Values estimated by a neural network for possibly hypothetical materials (not simulated directly).

ML-r²SCAN + SOC gives CaSnTeO6 [P312] a r2SCAN gap with the coupling of 3.5 eV. ML-r²SCAN + SOC gives TiCa$_{4}$Sb$_{4}$ [#137] a r2SCAN gap with the coupling of 0.6 eV. ML-r²SCAN + SOC gives Cs$_{19}$SbBr$_{6}$Cl$_{6}$O$_{3}$ [#47] a r2SCAN gap with the coupling of 1.2 eV. ML-r²SCAN + SOC predicts that HfK$_{2}$SeS$_{2}$ [#7] has a r2SCAN gap with the coupling of 2.0 eV. ML-r²SCAN + SOC gives LaKS$_{2}$ [#166] a r2SCAN gap with the coupling of 2.9 eV. ML-r²SCAN + SOC predicts that Zn$_{8}$Ba$_{2}$Si$_{3}$N$_{2}$O$_{13}$ [#63] has a r2SCAN gap with the coupling of 2.8 eV. ML-r²SCAN + SOC predicts that half-Heusler GaLiSi has a r2SCAN gap with the coupling of 0.3 eV. ML-r²SCAN + SOC predicts that ScK$_{2}$SbTe$_{4}$ [#10] has a r2SCAN gap with the coupling of 1.1 eV. ML-r²SCAN + SOC gives H18C13SN5 [P4/mmm] a r2SCAN gap with the coupling of 1.4 eV. ML-r²SCAN + SOC predicts that SnGe$_{3}$Se$_{4}$ [#160] has a r2SCAN gap with the coupling of 0.3 eV. ML-r²SCAN + SOC gives In$_{2}$ZnP$_{2}$Te [#164] a r2SCAN gap with the coupling of 0.4 eV. ML-r²SCAN + SOC gives Na3Ag3Ru2F12 [P21/c] a r2SCAN gap with the coupling of 0.7 eV.